# ML estimates for possibly hypothetical materials (not simulated directly)

We ran ML-DFT (r2SCAN) on LiMgPd4 in F-43m and found that its shear modulus is 39.7 GPa. We ran ML-r2SCAN+rVV10 on Bi2TmGdTe6 in P42/mcm, no. 132 and found that its shear modulus is 20.5 GPa. When Ni8Cu3Ga4Ge4 in Amm2 is calculated with ML-DFT (r2SCAN), the shear modulus is 66 GPa. We ran ML-DFT (r2SCAN) on Sr3In3Pd in P-62m and found that its shear modulus is 18.2 GPa. We ran ML-DFT (PBEsol) on Ru3Pd5Co3Ti4La in Pc, no. 7 and found that its shear modulus is 67 GPa. We ran ML-DFT (r2SCAN) on PuNiMgO6 in C2/c, no. 15 and found that its shear modulus is 60 GPa. We ran ML-DFT (r2SCAN) on Mg3MnNi2Sn in P3 and found that its shear modulus is 43.3 GPa. When Au5Ag4Al2Ca10Sr2 in P2/m, no. 10 is calculated with ML-DFT (r2SCAN), the shear modulus is 15.7 GPa.